Moreover, Sr2HfCu2Te0.15S4.85 has an ML-estimated mean atomic volume of 20 Å³.